Y3AgN (I4122) by ML-DFT-r2SCAN → plasma frequency 2.0 eV
glassy Ag–Si–S (4 at.% Ag, 1 at.% Si and 95 at.% S) by ML-r²SCAN+rVV10 (remark: a learned potential made the glass) → Young modulus 12 GPa
Co (P63/mmc), dilute Ti solute by ML-DFT-r2SCAN → solution energy relative to the elemental solute -0.7 eV
La2NiGe (Pnma), (001) surface by ML-RPBE → N adsorption energy (RPBE) -1.5 eV
Zr3PtGe (Cmcm), (130) surface by ML-r²SCAN+rVV10 → vacuum work function 4.1 eV
Hf5Sn3 deposited on Si(111), with segregated Se by ML-DFT-r2SCAN → interface energy E_int 0.1 J/m²
Nd2Zn5Sb3P3 (P-31m) by ML-DFT-r2SCAN → incompressibility 65 GPa
samarium tantalum oxynitride (No. 19) by ML-DFT-HSE06 → optical dielectric constant 7.6
hexagonal InN(0001)A/trigonal MgAl2C2(0001) interface by ML-r²SCAN+rVV10 with HSE06 band edges → barrier height for holes going from InN to MgAl2C2 -0.7 eV
Cs8Zr4Hf6Ge6O35Te (No. 1) by ML-DFT-r2SCAN → formation energy from the elements -2.8 eV/atom
Zr2Ni5Rh (No. 38) by ML-DFT-r2SCAN → rigidity modulus 79 GPa
Sc6Mg2Al (No. 164), (01-11)-oriented surface by ML-DFT-r2SCAN → vacuum work function 3.4 eV